Machine-learning estimates for possibly hypothetical materials (not simulated directly)

With ML-r²SCAN+rVV10 shifted to the HSE06 gap, we obtain for Ag$_3$Sm$_2$KSe$_5$ (#63) an ideal solar cell efficiency for a 0.5 μm thick absorber with direct absorption only of 16.9 %.
With ML-r²SCAN shifted to the HSE06 gap, we obtain for Sr$_2$CN$_2$Cl$_2$ (#12) an ideal solar cell efficiency for a 0.5 μm thick absorber with direct absorption only of 0.0 %.
With ML-r²SCAN+rVV10 shifted to the HSE06 gap, we obtain for Ga$_4$Na$_3$Rb$_3$Te$_3$S$_6$ (#2) an ideal solar cell efficiency for a 0.5 μm thick absorber with direct absorption only of 2.2 %.
Calculations on AgBi15O8F32 (P1) with ML-r²SCAN+rVV10 shifted to the HSE06 gap yield an ideal solar cell efficiency for a 0.5 μm thick absorber with direct absorption only of 12.1 %.
With ML-r²SCAN shifted to the HSE06 gap, we obtain for FrPuO(AsO4) (C2/c) an ideal solar cell efficiency for a 0.5 μm thick absorber with direct absorption only of 3.4 %.
With ML-r²SCAN+U shifted to the HSE06 gap, we obtain for VIn$_2$O$_4$ (#8) an ideal solar cell efficiency for a 0.5 μm thick absorber with direct absorption only of 20.5 %.
Calculations on Na5TlSn3 (P21/c) with ML-r²SCAN shifted to the HSE06 gap + SOC yield an ideal solar cell efficiency for a 0.5 μm thick absorber with direct absorption only of 9.7 %.
With ML-r²SCAN+rVV10 shifted to the HSE06 gap, we obtain for SrTe3S6 (Cmc21) an ideal solar cell efficiency for a 0.5 μm thick absorber with direct absorption only of 26.5 %.
With ML-r²SCAN shifted to the HSE06 gap, we obtain for Na3CuNb4O12 (P-1) an ideal solar cell efficiency for a 0.5 μm thick absorber with direct absorption only of 15.2 %.
With ML-r²SCAN+U shifted to the HSE06 gap, we obtain for CrCaP$_2$O$_7$ (#14) an ideal solar cell efficiency for a 0.5 μm thick absorber with direct absorption only of 0.0 %.
With ML-r²SCAN+rVV10 shifted to the HSE06 gap, we obtain for SnZr$_3$O$_8$ (#42) an ideal solar cell efficiency for a 0.5 μm thick absorber with direct absorption only of 0.0 %.
With ML-r²SCAN+U shifted to the HSE06 gap, we obtain for Hg$_2$MgIr$_4$O$_{22}$S$_4$ (#1) an ideal solar cell efficiency for a 0.5 μm thick absorber with direct absorption only of 23.9 %.
Calculations on cesium nonachlorodibismuthate (#164) with ML-r²SCAN+rVV10 shifted to the HSE06 gap yield an ideal solar cell efficiency for a 0.5 μm thick absorber with direct absorption only of 0.4 %.
Calculations on Tl$_3$SbSe$_3$ (#198) with ML-r²SCAN+rVV10 shifted to the HSE06 gap yield an ideal solar cell efficiency for a 0.5 μm thick absorber with direct absorption only of 24.3 %.
With ML-r²SCAN shifted to the HSE06 gap, we obtain for Ra2MgUO6 (Fm-3m) an ideal solar cell efficiency for a 0.5 μm thick absorber with direct absorption only of 0.0 %.
Calculations on RbSrNiS4 (P21/m) with ML-r²SCAN+rVV10 shifted to the HSE06 gap yield an ideal solar cell efficiency for a 0.5 μm thick absorber with direct absorption only of 26.6 %.
Calculations on Co2Be3Te3 (R-3) with ML-r²SCAN shifted to the HSE06 gap yield an ideal solar cell efficiency for a 0.5 μm thick absorber with direct absorption only of 20.9 %.
Calculations on TlRb$_2$I$_3$ (#12) with ML-r²SCAN+rVV10 shifted to the HSE06 gap yield an ideal solar cell efficiency for a 0.5 μm thick absorber with direct absorption only of 0.0 %.
Calculations on MnHfP$_2$O$_8$ (#11) with ML-r²SCAN+U shifted to the HSE06 gap yield an ideal solar cell efficiency for a 0.5 μm thick absorber with direct absorption only of 0.1 %.
Calculations on ordered Mg$_{0.25}$Cd$_{0.75}$O (#166) with ML-r²SCAN shifted to the HSE06 gap yield an ideal solar cell efficiency for a 0.5 μm thick absorber with direct absorption only of 7.9 %.
Calculations on LaBiS3 (Pnma) with ML-r²SCAN shifted to the HSE06 gap + SOC yield an ideal solar cell efficiency for a 0.5 μm thick absorber with direct absorption only of 24.8 %.
With ML-r²SCAN shifted to the HSE06 gap, we obtain for PtCrO4 (C2/c) an ideal solar cell efficiency for a 0.5 μm thick absorber with direct absorption only of 17.5 %.
With ML-r²SCAN shifted to the HSE06 gap, we obtain for Nb$_7$Ga$_8$PO$_{32}$ (#8) an ideal solar cell efficiency for a 0.5 μm thick absorber with direct absorption only of 0.0 %.
Calculations on Nd2BO3N (I4mm) with ML-r²SCAN shifted to the HSE06 gap yield an ideal solar cell efficiency for a 0.5 μm thick absorber with direct absorption only of 0.4 %.
Calculations on InY$_3$Rb$_8$K$_4$Cl$_{24}$ (#4) with ML-r²SCAN+rVV10 shifted to the HSE06 gap yield an ideal solar cell efficiency for a 0.5 μm thick absorber with direct absorption only of 0.0 %.
Calculations on K2PaSc2Se6 (C2/m) with ML-r²SCAN+rVV10 shifted to the HSE06 gap yield an ideal solar cell efficiency for a 0.5 μm thick absorber with direct absorption only of 21.4 %.
With ML-r²SCAN shifted to the HSE06 gap, we obtain for NiNaO (#139) an ideal solar cell efficiency for a 0.5 μm thick absorber with direct absorption only of 15.2 %.
With ML-r²SCAN shifted to the HSE06 gap, we obtain for Li2CeO4 (Pccn) an ideal solar cell efficiency for a 0.5 μm thick absorber with direct absorption only of 2.5 %.
With ML-r²SCAN+rVV10 shifted to the HSE06 gap, we obtain for CaTbAgTe3 (Cmcm) an ideal solar cell efficiency for a 0.5 μm thick absorber with direct absorption only of 19.2 %.
With ML-r²SCAN shifted to the HSE06 gap, we obtain for RbCu2TlF8 (I422) an ideal solar cell efficiency for a 0.5 μm thick absorber with direct absorption only of 0.0 %.
Calculations on La3CdAlS7 (P63) with ML-r²SCAN+rVV10 shifted to the HSE06 gap yield an ideal solar cell efficiency for a 0.5 μm thick absorber with direct absorption only of 1.2 %.
With ML-r²SCAN+rVV10 shifted to the HSE06 gap, we obtain for Ca2(O2)I2 (C2/m) an ideal solar cell efficiency for a 0.5 μm thick absorber with direct absorption only of 0.5 %.